# Machine-learning estimates for materials that may not exist

In0.375Ga0.625As0.875Sb0.125–In0.5Al0.5As heterointerface, pseudomorphic on GaAs0.6875Sb0.3125(001)
functional: ML-HSE06 + SOC
remark: this method failed a lab check
conduction band step from In0.375Ga0.625As0.875Sb0.125 to In0.5Al0.5As: 0.47 eV